Estimates, from a fitted model

compound | ML-estimated fundamental band gap [eV]
VS$_{3.9}$Te$_{0.1}$ is 1.33
KSb3Se5 (P21/c) is 1.31
LiNb0.96Ta0.04O3 is 3.87
Rb$_3$BeCl$_5$ is 7.47
Sb$_4$S$_5$ is 1.61
InHg$_4$As$_{3.3}$Br$_{2.7}$ is 1.64
GaSb$_{0.67}$As$_{0.33}$ is 0.70
Ir$_{0.67}$Te$_{0.02}$Se$_{1.98}$ is 0.68
K0.11H0.15Mn0.9Ti0.1O2.05 is 1.48
SmEu$_6$V$_2$BrO$_{18}$ is 2.66
Pb$_{0.83}$Sr$_{0.17}$Te is 0.57
Y$_{1.6}$Lu$_{0.4}$O$_3$ is 5.57
LaOS2Tb is 2.50
CsB3IrO7 is 2.47
P$_{0.3}$Bi$_{1.7}$OF$_4$ is 4.51
H$_5$Gd(MoO$_4$)$_4$ is 3.62
Cs$_3$LaTa$_3$Br$_{21}$ is 2.69
SiNF (R-3m) is 6.53
La$_2$Mn(SO)$_2$ is 2.06
Ba$_6$Si$_7$S$_{20}$ is 4.14
lutetium scandium oxide is 5.90
Sr$_2$YbTaO$_6$ is 3.96
ZnMnGa$_4$S$_8$ is 3.17
Ca$_{13}$Sn$_8$Ge$_6$P$_{22}$ is 1.33
HC$_3$SCl$_2$N is 2.74
Ba$_4$In$_{0.8}$Al$_{0.2}$AgSe$_6$ is 2.33
Hf$_{0.9}$Ru$_{0.1}$O$_2$ is 2.83
KCo3Bi2O8 is 1.22
Bi$_{0.96}$In$_{0.8}$Cr$_{0.2}$O$_3$ is 2.66
RbTlZrS$_3$ is 1.79
ZnNiAu$_2$O$_5$ is 2.00
Ag2CeSe7Tl9 is 0.75